# Machine-learning estimates for materials that may not exist (not first-principles results)

triclinic Cs$_3$CuFe$_2$(PO$_4$)$_3$ in P$\bar{1}$, no. 2 by ML-r2SCAN+U (remark: without LO-TO splitting) → maximum zone-center phonon frequency (no LO-TO splitting) 1152 cm-1